Formula & Space group & System & Functional & Work function [eV] \\
\hline
rhombohedral Y8C3NS4 & R-3m, rhombohedral & (10-11) slab & ML-PBEsol & 3.2 \\
tetragonal gallium(III) antimonide (GaSb) & P4/nmm, tetragonal & (001) slab & ML-r2SCAN+rVV10 & 4.8 \\
rhombohedral Al6C & R-3, rhombohedral & (2-1-13) slab & ML-r2SCAN & 4.1 \\
hexagonal Hf2ScW3 & P6_3/mmc, hexagonal & (10-11) slab & ML-r2SCAN & 3.4 \\
orthorhombic Ge2IrSn6 & Cmce, orthorhombic & (110) slab & ML-r2SCAN & 4.3 \\
rhombohedral MgGaTe2 & R-3m, rhombohedral & (10-14) slab & ML-r2SCAN+rVV10 & 4.5 \\
LaY2InC & P4/mmm & (001) surface & ML-r2SCAN & 2.6 \\
orthorhombic AcPbGe & Cmcm, orthorhombic & (010) slab & ML-r2SCAN+rVV10 & 3.8 \\
tetragonal OCd2 & I4/mmm, tetragonal & (001) slab & ML-PBEsol & 4.0 \\
hexagonal Ti5W4Al2B4P5 & P6_3/mmc, hexagonal & (10-10) slab & ML-PBEsol & 4.4 \\
BaAuZnGa2 & I-4m2 & (100) surface & ML-r2SCAN & 3.4 \\
cubic Ir3Ni & Pm-3m, cubic & (100) slab & ML-r2SCAN & 5.3 \\
monoclinic Ca6Au2O & P2_1/c, monoclinic & (001) slab & ML-r2SCAN & 2.8 \\
tetragonal ZrTi2Fe3 & P4/mmm, tetragonal & (110) slab & ML-r2SCAN & 4.3 \\
Zr5IrP3 & P63/mcm & (11-20) surface & ML-r2SCAN & 3.6 \\
tetragonal LiMn4N4 & I4/m, tetragonal & (100) slab & ML-r2SCAN & 3.9 \\
orthorhombic CoAlC & Cmcm, orthorhombic & (001) slab & ML-r2SCAN & 4.4 \\
La3Pd4Ge7 & C2/m & (20-1) surface & ML-r2SCAN+rVV10 & 4.0 \\
tetragonal UCuP2 & I4/mmm, tetragonal & (112) slab & ML-r2SCAN & 3.9 \\
rhombohedral Pt3Cu4 & R-3, rhombohedral & (0001) slab & ML-r2SCAN & 5.3 \\
U4Zn6Mo2Pb3 & C2/m & (112) surface & ML-r2SCAN & 3.8 \\
Tb7Sr6 & R-3m & (11-26) surface & ML-r2SCAN & 2.7 \\
hexagonal LaPd2Al3 & P6/mmm, hexagonal & (0001) slab & ML-r2SCAN & 4.1 \\
orthorhombic Pt2In7 & Immm, orthorhombic & (110) slab & ML-r2SCAN & 4.1 \\